Rough figures, taken from calculations and perturbed at random

| formula | space group | system | method | remark | result |
|---|---|---|---|---|---|
| quartz-type GeO2 | - | Y_Ge-H_i pair | approximate HSE06 | - | ε(+1/0) measured down from the conduction band edge 3.57 eV |
| cubic BAs | F-43m | H at an interstitial site as a nearest neighbour of the C-on-As substitution | approximate HSE06 | - | charge transition level (0/-1) below the conduction band minimum 0.65 eV |
| α-quartz SiO2 | - | Al in place of one Si atom next to substitutional N on the O sublattice | approximate HSE06 | - | distance of the 0/-1 level below the conduction band 4.94 eV |
| polar orthorhombic HfO2 | Pca21 | vacancy of Hf next to interstitial H | approximate HSE06 | v_Hf–H_i(-5) may not be converged | ε(-3/-5) measured down from the conduction band edge 0.83 eV |
| Si2N2O | Cmc21 | nitrogen in place of one oxygen atom next to oxygen replacing a nitrogen atom | approximate HSE06 | - | charge transition level (+1/0) below the conduction band minimum 5.36 eV |
| alpha-Al2O3 | R-3c | nearest-neighbor pair of Ga substituting for Al and Cl at an O site | approximate HSE06 | - | transition level below conduction band (+1/-1) 1.84 eV |